Neither calculated nor measured, every value below is a machine-learned model's estimate of what the named method would find. Some random noise has been added.

For a system consisting of a nearest-neighbor As_{O}–B_{i} pair in rutile SnO2 (#136), the ML-estimated hybrid DFT (HSE06) binding energy for neutral defects (isolated defects minus complex) is 1.2 eV.
The predicted binding energy of the complex for neutral defects (positive = bound) for the niobium–lithium complex (Nbᵢ–Li_Zn) in wurtzite ZnO, using ML-estimated hybrid DFT (HSE06), is 4.3 eV.
ML-estimated hybrid DFT (HSE06) E_bind for neutral defects (> 0 is attractive) for Ag on Sn's site next to Fe on Sn's site in rutile SnO2 (P42/mnm): 1.1 eV.
For the binding energy (neutral defects, > 0 is attractive) for Sc on Sn's site next to W on Sn's site in rutile SnO2 (P42/mnm), the ML-estimated hybrid DFT (HSE06) value is 1.5 eV.
The ML-estimated hybrid DFT (HSE06) prediction for the binding energy E$_{b}$ (neutral defects, isolated defects minus complex) of a Ni interstitial neighboring Ni incorporated on the Zr sublattice in monoclinic ZrO$_{2}$ (#14) is about 5.0 eV.
The ML-estimated hybrid DFT (HSE06) value of the pair dissociation energy (energy needed to split the neutral pair into isolated neutral defects) for a pair of adjacent defects in ML MoS2 comprising an empty S lattice site and Ba on the Mo sublattice is about 3.8 eV.
